Machine-learning estimates, not calculations

Within surrogate r²SCAN+rVV10, tetragonal Bi2O2Te(101) with a tetragonal TaMoN(001) overlayer (remark: this method failed a lab check: work of separation) is found to have a work of separation W_sep of 0.91 J/m^2.

chalcopyrite-type CuPN2(100) with a fcc Pd(110) overlayer was studied in surrogate r²SCAN+rVV10 (remark: this method failed a lab check: work of separation), where its work of separation W_sep equals 3.2 J/m^2.

α-MoB(001) with a monoclinic NbTe2(20-1) overlayer was studied in surrogate r²SCAN+rVV10, where its work of separation W_sep equals 1.48 J/m^2.

Within surrogate r²SCAN+rVV10, trigonal Sb2Te(0001) with a B2 TiRe(111) overlayer is found to have a work of separation W_sep of 3.37 J/m^2.

4H SiC(10-10) with a fcc Ni(110) overlayer was studied in surrogate r²SCAN+rVV10 (remark: this method failed a lab check: work of separation), where its work of separation W_sep equals 3.72 J/m^2.

monoclinic Nb2O5(100) with a rhombohedral ZnPtF6(01-12) overlayer was studied in surrogate r²SCAN+rVV10, where its work of separation W_sep equals 0.72 J/m^2.

Within surrogate r²SCAN+rVV10, trigonal SrZn2P2(0001) with a CsCl-type TmTl(110) overlayer (remark: this method failed a lab check: work of separation) is found to have a work of separation W_sep of 1.6 J/m^2.

Within surrogate r²SCAN+rVV10, hexagonal Li3P(0001) with a 1T-PdTe2(0001) overlayer (remark: this method failed a lab check: work of separation) is found to have a work of separation W_sep of 0.81 J/m^2.

Within surrogate r²SCAN+rVV10, P63mc CdS(11-20) on Fm-3m RbBr(100) is found to have a work of separation W_sep of 0.38 J/m^2.

Within surrogate r²SCAN+rVV10, rhombohedral CdCl2(0001) with a scheelite CaWO4(101) overlayer is found to have a work of separation W_sep of 0.28 J/m^2.

Within surrogate r²SCAN+rVV10, tetragonal BiOBr(001) with an orthorhombic Sb2Se3(100) overlayer is found to have a work of separation W_sep of 0.21 J/m^2.

Within surrogate r²SCAN+rVV10, orthorhombic PdGe(011) with a cubic VN(100) overlayer is found to have a work of separation W_sep of 1.37 J/m^2.